A fitted model's guesses for possibly hypothetical materials (not calculations).

| compound | symmetry | method | density [g/cc] |
|---|---|---|---|
| TlBa₂InV₂O₁₀ | #2 | ML-r2SCAN meta-GGA | 5.67 |
| S₃Co₃Ga | #63 | ML-r2SCAN meta-GGA | 5.22 |
| Ca₃BeO₄ | #139 | ML-HSE06 hybrid DFT | 3.27 |
| Sr₃Mg₄P₂ | #12 | ML-r2SCAN meta-GGA | 2.66 |
| TiMn₆Ge₂Rh₈ | #69 | ML-r2SCAN meta-GGA | 9.4 |
| Cr7Co10Ge14B | Cc | ML-r2SCAN meta-GGA | 7.86 |
| KMgMoF6 | P-31c | ML-r2SCAN+U | 3.16 |
| Ba4In2O | I41/amd | ML-r2SCAN meta-GGA | 5.46 |
| SrCoAgSi | #129 | ML-r2SCAN meta-GGA | 5.68 |
| Zn₁₅VSi₈O₃₂ | #8 | ML-r2SCAN+U | 4.48 |
| RbCe(GeO₃)₂ | #15 | ML-r2SCAN+U | 4.91 |
| Y₂NiRhGa₄ | #38 | ML-r2SCAN meta-GGA | 7.27 |
| trirutile MgSb₂O₆ | - | ML-r2SCAN+U | 5.97 |
| BaLaGaSiO6 | P-1 | ML-r2SCAN meta-GGA | 5.92 |
| Sc₂TiCoO₆ | #11 | ML-r2SCAN+rVV10 | 4.57 |
| Mg₁₈Cd₁₇InS₃₆ | #5 | ML-r2SCANh | 3.46 |